Estimated by a model fitted to DFT

At the ML-r2SCAN+rVV10 level, the interface between Sr(001) and wolframite-type MgWO<sub>4</sub>(−111) (remark: this method failed a lab check: a work of adhesion's change between two substrates) shows a work of interfacial separation per unit area of 1.45 J/m^2.
At the ML-r2SCAN+rVV10 level, P6<sub>3</sub>/mmc Cr<sub>2</sub>AlC(10-10) on Fm-3m CaSe(100) (remark: this method failed a lab check: work of separation) shows an interface separation energy of 0.48 J/m^2.
According to ML-r2SCAN+rVV10, P-6m2 MoP(10-10) on Pnma Cr<sub>3</sub>C<sub>2</sub>(001) has an interface separation energy of 3.8 J/m^2.
According to ML-r2SCAN+rVV10, Tl(0001) on Ti-ended CaTiO3(010) (orthorhombic perovskite structure) (remark: this method failed a lab check: a work of adhesion's change between two substrates) has a work of interfacial separation per unit area of 0.58 J/m^2.
According to ML-r2SCAN+rVV10, Cmcm YSi(111) on C2/m MgV2O6(001) (remark: this method failed a lab check: work of separation) has an interface separation energy of 1.67 J/m^2.
According to ML-r2SCAN+rVV10, the interface between Ga(010) and rock salt-type KBr(110) (remark: this method failed a lab check: a work of adhesion's change between two substrates) has a work of interfacial separation per unit area of 0.4 J/m^2.
According to ML-r2SCAN+rVV10, Cmcm Nb2B3(010) on Fm-3m Rh(111) has an interface separation energy of 5.21 J/m^2.
At the ML-r2SCAN+rVV10 level, F-43m CuI(110) on Fm-3m Na<sub>2</sub>Se(111) shows an interface separation energy of 0.2 J/m^2.
According to ML-r2SCAN+rVV10, Fd-3m YPt<sub>2</sub>(110) on P6<sub>3</sub>/mmc Cr<sub>2</sub>AlC(0001) has an interface separation energy of 4.02 J/m^2.
According to ML-r2SCAN+rVV10, Fm-3m Rb2TeCl6(100) on I23 Bi12SiO20(100) has an interface separation energy of 0.35 J/m^2.
At the ML-r2SCAN+rVV10 level, Pm-3m YPt<sub>3</sub>(110) on Fd-3m ZnAl<sub>2</sub>O<sub>4</sub>(110) (remark: this method failed a lab check: work of separation) shows an interface separation energy of 1.97 J/m^2.
At the ML-r2SCAN+rVV10 level, the interface between Ba(110) and rock salt-type NaCl(001) (remark: this method failed a lab check: a work of adhesion's change between two substrates) shows a work of interfacial separation per unit area of 0.27 J/m^2.